Learned estimates of DFT results (not calculations).

crystal  space group  functional  estimated band gap [eV]
MgTcC2  Pnma  ML-DFT (r2SCAN)  0.00
RbNa8TaGa4Pd2S10  R3, #146  ML-r2SCAN+rVV10  0.95